Estimates, from a fitted model

Each compound, then its ML-estimated hardness [GPa]
YCoB4 20.6
Cu2BiAlTe4 1.73
ErSi4Pd 7.7
orthorhombic AsMo3 (Cmcm, orthorhombic) 9.6
NiPd3 1.41
In2Zn11 1.93
TeSn2 1.30
FeCoNiV 2.10